ML estimates for materials that may not exist (not simulated directly):

cesium magnesium rhodium fluoride (CsMgRhF6) (space group Imma, no. 74)
functional: ML-HSE06 hybrid DFT
estimated electronic band gap: 3.60 eV

BaSnSeO6 (space group P312, no. 149)
functional: ML-HSE06 with spin-orbit coupling
estimated electronic band gap: 4.31 eV

PbBi2O4 (space group C2)
functional: ML-DD-r2SCANH with spin-orbit coupling
estimated electronic band gap: 2.89 eV

sodium bismuth nitride (Na2BiN) (space group P-3m1, no. 164)
functional: ML-HSE06 hybrid DFT
estimated electronic band gap: 0.00 eV

aluminum tin fluoride (AlSnF5) (space group C2/c, no. 15)
functional: ML-HSE06 hybrid DFT
estimated electronic band gap: 5.18 eV

Sc6CuSe3S2 (space group C2/m, no. 12)
functional: ML-HSE06 hybrid DFT
estimated electronic band gap: 0.00 eV

LiLaOTe (space group P4/nmm, no. 129)
functional: ML-HSE06 hybrid DFT
estimated electronic band gap: 2.92 eV

Ag8SF6 (space group R-3, no. 148)
functional: ML-HSE06 hybrid DFT
estimated electronic band gap: 0.97 eV

Nd(OH)2Br (space group P21/m, no. 11)
functional: ML-HSE06 hybrid DFT
remark: 4f levels left out
estimated electronic band gap: 5.43 eV

CaSeS (space group P21/c, no. 14)
functional: ML-HSEsol
estimated electronic band gap: 1.52 eV

KNaLiTaNb2O6 (space group Fmm2, no. 42)
functional: ML-evGW0
estimated electronic band gap: 2.34 eV

V2H9N4AgO3S (space group P-1)
functional: ML-HSE06 hybrid DFT
estimated electronic band gap: 2.97 eV

cadmium protactinium chloride (CdPaCl6) (space group R-3, no. 148)
functional: ML-HSE06 hybrid DFT
estimated electronic band gap: 2.92 eV

CuSbAsO6 (space group C2/c, no. 15)
functional: ML-HSE06 hybrid DFT
estimated electronic band gap: 3.55 eV

Ba2La2MnW2O12 (space group P321)
functional: ML-HSE06 hybrid DFT
estimated electronic band gap: 3.12 eV

intermetallic Sr2Ag7Al3 (space group P2/m, no. 10)
functional: ML-HSE06 hybrid DFT
estimated electronic band gap: 0.00 eV

Ag2PbSnCl6 (space group P31c)
functional: ML-HSE06 hybrid DFT
estimated electronic band gap: 3.64 eV

BaAgCuSiS4 (space group C2/m, no. 12)
functional: an ML model of an optimally tuned hybrid with spin-orbit coupling
estimated electronic band gap: 2.87 eV

V2GePtS6 (space group C2/c, no. 15)
functional: ML-HSE06 hybrid DFT
estimated electronic band gap: 0.89 eV

Zr4Ti2Ge3C3 (space group P4mm, no. 99)
functional: ML-HSE06 hybrid DFT
estimated electronic band gap: 0.00 eV

Ba2Mg4Ti2As2O15 (space group P1)
functional: ML-HSE06 hybrid DFT
estimated electronic band gap: 4.66 eV

MnGa2CoBr2Cl8 (space group C2/m, no. 12)
functional: ML-HSE06 hybrid DFT
estimated electronic band gap: 3.73 eV

Ba2OSe (space group C2, no. 5)
functional: ML-HSE06 hybrid DFT
estimated electronic band gap: 3.05 eV

C14H14O3P2S (space group P-1, no. 2)
functional: ML-HSE06 hybrid DFT
estimated electronic band gap: 4.25 eV

Y16Cu2P8S7 (space group P-3m1, no. 164)
functional: ML-HSE06 hybrid DFT
estimated electronic band gap: 0.00 eV

BaPr2S2Te2 (space group I4/mmm)
functional: ML-HSE06 hybrid DFT
remark: 4f levels left out
estimated electronic band gap: 1.32 eV

B10H10O6 (space group P-1, no. 2)
functional: ML-HSE06 hybrid DFT
estimated electronic band gap: 5.63 eV

HfCuGe3N5O8 (space group Pmma, no. 51)
functional: ML-HSE06 hybrid DFT
estimated electronic band gap: 2.77 eV

iron cadmium indium bromide (FeCd7In16Br32) (space group C2/m, no. 12)
functional: ML-HSEsol
estimated electronic band gap: 2.17 eV

lithium cerium telluride (Li6Ce8Te15) (space group Fdd2, no. 43)
functional: ML-HSE06 hybrid DFT
estimated electronic band gap: 1.87 eV

lanthanum zinc silicide (La3Zn4Si4) (space group Immm, no. 71)
functional: ML-HSE06 hybrid DFT
estimated electronic band gap: 0.00 eV

NaMgNiAlTe4 (space group I-4, no. 82)
functional: ML-HSE06 hybrid DFT
estimated electronic band gap: 1.63 eV